Machine-learning estimates, not calculations

| compound | symmetry | case | theory | remark | result |
|---|---|---|---|---|---|
| bulk 2H-WSe2 | - | K_W-H_i complex | ML-estimated HSE06 | - | charge-neutral pair binding energy 1.88 eV |
| rutile TiO2 | - | V_O-Cu_i pair | ML-estimated HSE06 | - | binding energy of the complex formed via v_O(+2) + Cu_i(+2) → v_O–Cu_i(+4) 0.1 eV |
| rutile GeO2 | P42/mnm | Zn on the Ge sublattice immediately neighbouring the Hf_Ge substitutional defect | ML-estimated HSE06 | - | binding energy (positive if they attract) (Hf_Ge(0) + Zn_Ge(-2) → Hf_Ge–Zn_Ge(-2)) 0.21 eV |
| monoclinic ZrO2 | P21/c | complex of a single Nb atom replacing Zr and W on the Zr sublattice at nearest-neighbour separation | ML-predicted HSE06 | - | binding energy at E_F = mid-gap -0.14 eV |
| w-AlN | - | substitutional La on the Al sublattice paired with a Mo atom occupying an Al site | estimated HSE06 | shallow levels aren't counted | +1/0 level relative to the VBM 3.36 eV |
| monoclinic HfO2 | - | vanadium hopping between interstitial positions, charge state +3 | ML-r²SCAN | - | migration barrier 2.62 eV |
| α-quartz SiO2 | - | complex of H at an interstitial site and the Li_i defect at nearest-neighbour separation | ML-predicted HSE06 | shallow levels aren't counted | E(+2/0) − E_VBM 3.59 eV |
| theta-Al₂O₃ | - | Ti dopant on an Al site neighboring vanadium at an interstitial site | ML-predicted HSE06 | - | E_bind for Ti_Al• + vanadiumᵢ•• -> (Ti_Al–vanadiumᵢ)••• (energy released on pairing) -1.14 eV |
| 4H-SiC | - | Ga on Si's site next to Lu on Si's site | ML-predicted HSE06 | - | binding energy associated with Ga_Si(-1) + Lu_Si(0) → Ga_Si–Lu_Si(-1) 0.19 eV |
| wurtzite ZnO | - | extra Li atom between lattice sites directly beside substitutional Al on the Zn site | ML-estimated HSE06 | - | Fermi-level-dependent binding energy at the conduction band's bottom -0.59 eV |
| zinc-blende GaAs | - | interstitial fluorine beside yttrium at a gallium site | ML-HSE06 | shallow levels aren't counted | +1/-1 ionization level above the VBM 0.18 eV |
| wurtzite GaN | P63mc | complex of Y on the Ga sublattice and the P_N substitutional defect at nearest-neighbour separation | ML-HSE06 | shallow levels aren't counted | charge transition level (+5/+4) below the conduction band minimum 3.16 eV |
| hexagonal BN | - | one Se atom in place of a host N atom directly beside Cd on the B sublattice | surrogate HSE06 | - | binding energy (positive if they attract) (Cd_B(+1) + Se_N(+1) → Cd_B–Se_N(+2)) 0.6 eV |
| wurtzite BeO | - | Se_O-H_i pair | ML-estimated HSE06 | - | E_B (neutral) 0.33 eV |
| bixbyite In2O3 | - | Be on In's site next to interstitial H | ML-HSE06 | shallow levels aren't counted | thermodynamic charge transition level (+1/0) from the valence band 0.69 eV |
| cuprite Cu2O | - | Sr on the Cu sublattice and Sr at a site normally held by Cu on neighbouring sites | ML-predicted HSE06 | - | binding energy in the neutral charge state 1.27 eV |
| β-Si3N4 | - | Hf interstitial with charge +4 | ML-r2SCAN | - | rate-limiting migration barrier 0.74 eV |
| Hf0.5Zr0.5O2 in hafnia's polar orthorhombic form, with Hf and Zr in alternate (001) planes | - | Cu interstitial in the first coordination shell of substitutional C on the Hf site | estimated HSE06 | - | binding energy for E_F pinned at the conduction band's bottom 2.21 eV |
| cubic CaF2 | - | In_Ca-Li_Ca complex | ML-estimated HSE06 | - | energy released by the reaction In_Ca(-1) + Li_Ca(-1) → In_Ca–Li_Ca(-2) -0.17 eV |
| InGaZnO4 | P2/m | Na on In's site next to Y on Zn's site, an ordered alloy | ML-predicted HSE06 | - | binding energy at E_F = the conduction band's bottom 0.73 eV |
| BAs | F-43m | Lu on interstitial sites in charge state +3, zinc-blende | ML-predicted r2SCAN | - | hopping barrier for long-range diffusion 2.72 eV |
| silicon | - | single Cl interstitial in the first coordination shell of one Cr atom in an interstitial position | ML-predicted HSE06 | - | complex binding energy for total charge +2 0.14 eV |
| A-La2O3 | - | Mg substituting for La directly beside the Fe_i defect | ML-HSE06 | shallow levels aren't counted | energy of the 0/-1 transition above the valence band top 3.69 eV |
| zircon-type HfSiO4 | - | lanthanum atom occupying a hafnium site next to selenium at an oxygen site | ML-estimated HSE06 | - | binding energy of the -2 complex 0.01 eV |
| germanium | - | first-neighbour pair formed by In at a site normally held by Ge and Zn at a site normally held by Ge | ML-estimated HSE06 | - | binding energy for In_Ge(-1) + Zn_Ge(-2) + 2 h⁺ → In_Ge–Zn_Ge(-1) 0.06 eV |
| zinc-blende ZnS | F-43m | vacancy on the S sublattice directly beside the I_S substitutional defect | ML-predicted HSE06 | - | neutral-state association energy 1.17 eV |
| zinc-blende ZnSe | - | Sc_Zn + V_Zn complex in charge state -1 | estimated r2SCAN | - | kinetic barrier to long-range diffusion 1.46 eV |
| tetragonal SrTiO3 | - | Ga on Sr's site next to Sb on Ti's site | surrogate HSE06 | - | binding energy (positive if they attract) (between neutral defects) 0.31 eV |